Machine-learning estimates, not calculations

Calculations on a film of tetragonal ZrS(001) on tetragonal BaWO4(001) with estimated r2SCAN+rVV10 (remark: this method failed a lab check: work of separation) yield a work of separation of 0.61 J/m².
Calculations on a film of cubic Li3Sb(100) on orthorhombic Sr3SiO(010) with estimated r2SCAN+rVV10 yield a work of separation of 1.31 J/m².
With estimated r2SCAN+rVV10, we obtain for Pnma Pt2Ge3(201) on Pnma MoGe2(101) a work of separation of 2.58 J/m².
Calculations on a film of orthorhombic V3B4(110) on cubic LaSb(100) with estimated r2SCAN+rVV10 yield a work of separation of 1.84 J/m².
Calculations on a TiAl(101)/TaN-terminated tungsten carbide-type TaN(10−11) stack with estimated r2SCAN+rVV10 (remark: this method has passed no lab check, and failed one on pairs that react) yield a work of separation of 3.82 J/m².
Calculations on Fm-3m Pd(111) on P63/mmc InSe(0001) with estimated r2SCAN+rVV10 (remark: this method failed a lab check: work of separation) yield a work of separation of 1.05 J/m².
With estimated r2SCAN+rVV10, we obtain for an AgMg(110)/Pt-terminated PtCoO2(0001) stack (remark: this method has passed no lab check, and failed one on pairs that react) a work of separation of 4.3 J/m².
Calculations on Pnma SnSe(100) on Pnma BaH2(001) with estimated r2SCAN+rVV10 yield a work of separation of 0.55 J/m².
Calculations on a film of cubic Co2MnSn(100) on cubic MgCu2(111) with estimated r2SCAN+rVV10 yield a work of separation of 3.53 J/m².
Calculations on a film of tetragonal IrO2(110) on hexagonal K3Bi(10-11) with estimated r2SCAN+rVV10 (remark: this method failed a lab check: work of separation) yield a work of separation of 1.33 J/m².
With estimated r2SCAN+rVV10, we obtain for a film of cubic ErSb(100) on tetragonal Mo2N(001) a work of separation of 2.72 J/m².
Calculations on a film of hexagonal NiSb(0001) on cubic CoSi(111) with estimated r2SCAN+rVV10 yield a work of separation of 3.62 J/m².
With estimated r2SCAN+rVV10, we obtain for a film of cubic NdMg2(111) on cubic Mo3Si(111) a work of separation of 3.22 J/m².
With estimated r2SCAN+rVV10, we obtain for a film of tetragonal Ta2Si(211) on orthorhombic SiS2(110) (remark: this method failed a lab check: work of separation) a work of separation of 0.87 J/m².
Calculations on a film of orthorhombic PtGe(001) on rhombohedral KSmS2(10-14) with estimated r2SCAN+rVV10 (remark: this method failed a lab check: work of separation) yield a work of separation of 0.74 J/m².
Calculations on a film of orthorhombic YSi(001) on trigonal SrSb2O6(10-12) with estimated r2SCAN+rVV10 (remark: this method failed a lab check: work of separation) yield a work of separation of 2.38 J/m².